The Mg_Ga defect in GaN (space group P6₃mc) was studied in ML-r²SCAN (remark: further charges may be stable), where its (+1/0) CTL above the VBM equals 0.01 eV. Within ML-r²SCAN+rVV10, Zr₅H₈N₁₀ (space group P2₁) is found to have an electron effective mass of 1.81 m0.